Estimates, from a fitted model

Columns: ML-estimated elastic constant c44 [GPa]; ML-estimated bulk modulus [GPa]
Pd54Mn23Al23 (space group Fm-3m): 81 139
LiAl0.05Zn0.95: 35.9 43.6
RhI2: 9.3 24.0
Pr3Mg10Co29Si4: 62 122
Ca3Ir2Br2O12: 33.3 66
CaAl6: 28.8 66
TlI3 (space group R-3): 7.6 10.7
Ga0.92Ag0.08: 27.4 62
GaPd3: 80 171
Hg0.95Fe0.05: 8.5 37.9
Nb3Zr: 19.3 146
Zn0.74Fe0.144Mn0.036Mg0.08Al1.99O4: 143 211
CsNa2Br3: 7.3 16.9
TaYbMn: 38.1 91
Ag3CCl7: 4.53 18.7
Ni2FeF6: 44.1 107
HoMg2Ru2: 41.5 91
F: 1.66 4.01
YbAl2.8Au0.2: 62 80
GeOs3: 108 315
Hf5Al4: 79 119
NiSbCo: 60 143
MnAlPd2 (space group Fm-3m): 84 140
CeGe2Os2: 64 145